# Output of a DFT surrogate for real and hypothetical materials

When a Mg atom occupying an Al lattice site (MgAl) in half-Heusler LiAlGe is calculated with ML-HSE (remark: further charges may be stable), the acceptor ionization energy (0/−1) is 0.02 eV.

We ran ML-r²SCAN on Ni5Rh3 (I-4m2) and found that its incompressibility is 224 GPa.

We ran ML-r²SCAN on Ba2Ra2Zn2GeS7 (P-1) and found that its electron band mass is 0.84 m₀.

We ran ML-HSE on an As atom occupying a S lattice site (AsS) in RbAuS3 (C2/c) (remark: further charges may be stable) and found that its acceptor ionization energy (0/−1) is 1.30 eV.

When glassy Ga22.8Al14.8La2.4O60 is calculated with an ML model of a learned potential, the ρ is 4.01 g/cc.

We ran ML-r²SCAN on the (111) face of Gd3Sn7 (Cmmm) and found that its surface energy σ is 0.76 J m-2.

When amorphous Nb2O5-GeO2-Ta2O5-ZrO2 (30.5 mol% Nb2O5, 17 mol% ZrO2 and 11.3 mol% Ta2O5, balance GeO2) is calculated with ML-r²SCAN (remark: a learned potential made the glass), the static relative permittivity εr is 15.2.

We ran ML-r2SCAN with HSE06 band edges on a VSn2/GaP(001) Schottky contact (remark: this method failed a lab check) and found that its electron Schottky barrier is 1.32 eV.

We ran ML-r²SCAN on YAu3In (Pmmn) and found that its incompressibility is 100 GPa.

When Ba2Sr2Pu3O9 (Cc) is calculated with ML-r²SCAN, the mh* is 12.1 m₀.

We ran ML-r²SCAN on amorphous SiO2/HfO2 with an oxide layer of 75% Ca and 25% Lu (remark: a learned potential made the glass; this method failed a lab check; the HfO2 is largely crystalline) and found that its ΔVt is -0.737 V.

When CaMg4BiPd9 (P2_1/c) is calculated with ML-r²SCAN, the incompressibility is 104 GPa.